crystal  symmetry  method  result
Pm-3m TmAu(110) on Im-3m V(100), fit 2  -  ML-r²SCAN+rVV10  contact potential -0.31 eV
intermetallic Na2In2Bi  P4/mbm, no. 127  ML-r2SCAN meta-GGA  resistivity times mean free path along best axis 16.0 ×10⁻¹⁶ Ω m²
SrCa5Cd3  P63/mcm  ML-r2SCAN meta-GGA  resistivity times mean free path along best axis 19.7 ×10⁻¹⁶ Ω m²
Zn3Ni6Ag2Pt10Au4  Cmmm, no. 65  ML-r2SCAN meta-GGA  states at the Fermi level 0.610 per eV per atom